Estimates, from a fitted model

In what follows, the ML-estimated enthalpy of formation ΔH_f of N4Ti3 is taken as -1.50 eV atom⁻¹.
ML-estimated formation enthalpy of Nb2S5 at 300 K: -0.77 eV atom⁻¹
The ML-estimated formation energy characteristic of PS2 (Fd-3m) is -0.32 eV atom⁻¹.
The ML-estimated enthalpy of formation ΔH_f of iron(III) sulfide is of order -0.63 eV/atom.
Room-temperature ML-estimated enthalpy of formation ΔH_f of TbVS4: -1.5 eV/atom
The ML-estimated heat of formation of LiClF4 (room temperature) is -1.45 eV per atom.
B2HfO4F2: ML-estimated enthalpy of formation ΔH_f = -3.13 eV/atom
A: Y3Ge4Pt17 has an ML-estimated formation enthalpy of -0.76 eV/atom.